Machine-learning estimates, not calculations

GeO2 (space group P42/mnm), C migration by the vacancy mechanism, rutile, on O's site, paired with a vacancy of O, charge 0
functional: ML-r²SCAN
migration barrier: 2.87 eV

β-gallium(III) oxide (space group C2/m), diffusion of Ga-site Ba via Ga vacancies, 4- charge state
functional: ML-predicted r²SCAN
migration barrier: 2.42 eV

zinc(II) oxide, diffusion of Zn-site In via Zn vacancies, 1- charge state
functional: surrogate HSE06
migration barrier: 1.24 eV

bulk 2H-tungsten diselenide (space group P6$_{3}$/mmc), diffusion of interstitial Te, 1+ charge state
functional: estimated HSE06
migration barrier: 1.14 eV

4H-silicon carbide (space group P6$_{3}$mc), diffusion of interstitial Mo, 2+ charge state
functional: surrogate r²SCAN
migration barrier: 2.99 eV

gallium(III) phosphide, diffusion of interstitial Sn, 2+ charge state
functional: surrogate r²SCAN
migration barrier: 1.35 eV

germanium, diffusion of Ge-site W via Ge vacancies, 2+ charge state
functional: ML-estimated HSE06
migration barrier: 1.8 eV

bixbyite scandia (space group Ia$\bar{3}$), diffusion of O-site F via O vacancies, 3+ charge state
functional: estimated HSE06
migration barrier: 1.04 eV

gallium(III) arsenide, diffusion of interstitial Si, 4+ charge state
functional: ML-estimated r²SCAN
migration barrier: 1.65 eV

rhombohedral lithium tantalate (space group R3c), diffusion of interstitial W, neutral charge state
functional: surrogate r²SCAN
migration barrier: 1.72 eV

orthorhombic yttrium trifluoride (space group Pnma), diffusion of interstitial S, 2- charge state
functional: surrogate r²SCAN
migration barrier: 1.11 eV

tetragonal zirconium dioxide (space group P4$_{2}$/nmc), diffusion of Zr-site Mn via Zr vacancies, 1- charge state
functional: ML-estimated r²SCAN
migration barrier: 3.33 eV

aluminum arsenide, diffusion of interstitial S, 2- charge state
functional: ML-predicted r²SCAN
migration barrier: 1.32 eV

niobium metal, diffusion of Nb-site Ru via Nb vacancies
functional: ML-predicted r²SCAN
migration barrier: 1.57 eV

rutile stannic oxide (space group P4$_{2}$/mnm), diffusion of interstitial W, 4+ charge state
functional: surrogate HSE06
migration barrier: 1.6 eV

bulk 2H-tungsten disulphide (space group P6$_{3}$/mmc), diffusion of interstitial Hf, neutral charge state
functional: estimated r²SCAN
migration barrier: 1.61 eV

zinc telluride, diffusion of interstitial Re, 1+ charge state
functional: ML-estimated r²SCAN
migration barrier: 1.05 eV

cadmium telluride, diffusion of Cd-site B via Cd vacancies, 1- charge state
functional: estimated HSE06
migration barrier: 2.04 eV

cuprite copper(I) oxide (space group Pn$\bar{3}$m), diffusion of interstitial Be, 2+ charge state
functional: ML-estimated r²SCAN
migration barrier: 0.6 eV

NiSi2 (space group Fm-3m), Pd migration by the vacancy mechanism, fluorite-type, on Si's site, paired with a vacancy of Si
functional: ML-r²SCAN
migration barrier: 1.69 eV

silicon, diffusion of Si-site Ta via Si vacancies, 1+ charge state
functional: ML-predicted r²SCAN
migration barrier: 2.22 eV

TaN (space group P-6m2), W migration by the vacancy mechanism, WC-type, on N's site, paired with a vacancy of N
functional: ML-r²SCAN
migration barrier: 4.84 eV

gallium antimonide, diffusion of interstitial Ti, 1+ charge state
functional: ML-estimated r²SCAN
migration barrier: 1.38 eV

bixbyite yttria (space group Ia$\bar{3}$), diffusion of Y-site Nb via Y vacancies, 1- charge state
functional: estimated HSE06
migration barrier: 3.3 eV

C (space group Fd-3m), Si migration by the vacancy mechanism, diamond-cubic, on C's site, paired with a vacancy of C, charge -1
functional: estimated r²SCAN
migration barrier: 6.99 eV

zinc-blende ZnS (space group F$\bar{4}$3m), diffusion of S-site F via S vacancies, 1- charge state
functional: ML-estimated r²SCAN
migration barrier: 2.59 eV

fluorite-type calcium fluoride (space group Fm$\bar{3}$m), diffusion of interstitial Ga, 1+ charge state
functional: ML-r²SCAN
migration barrier: 1.25 eV

θ-aluminum oxide (space group C2/m), diffusion of interstitial P, 3+ charge state
functional: surrogate r²SCAN
migration barrier: 1.9 eV

TiO2 (space group P42/mnm), Au migration by the interstitial mechanism, rutile, charge +2
functional: surrogate r²SCAN
migration barrier: 0.54 eV

SnO (space group P4/nmm), Sc migration by the interstitial mechanism, tetragonal, charge +3
functional: ML-HSE06
migration barrier: 0.92 eV

indium(III) phosphide, diffusion of interstitial Pd, 1+ charge state
functional: ML-r²SCAN
migration barrier: 0.53 eV

rhombohedral yttrium oxyfluoride (space group R$\bar{3}$m), diffusion of interstitial vanadium, 5+ charge state
functional: ML-predicted HSE06
migration barrier: 2.24 eV